Surrogate-model predictions for real and hypothetical materials

[ML-r2SCAN+rVV10] ZnSnSbAs [I212121]: zero-point vibrational energy (ZPVE) = 26.2 meV/atom
[ML-r2SCAN+rVV10] YLaAt₂Sb₄ [#21]: absorption cross section per unit volume of a small sphere in water from 700 to 1350 nm = 5.55 μm²/μm³
[ML-DFT-r2SCAN] Sn₃InNa₄ [#140]: hyperbolic spectral bandwidth Δ(ħω) = 0.006 eV
[ML-r2SCAN+rVV10] Hf2Te6As3Se6 [P-3m1]: solar absorptance of an opaque sample = 54.3 %